compound & space group & theory & E-modulus [GPa] \\
\hline
Mg3P2O8 & R-3m & ML-DFT (r2SCAN) & 179 \\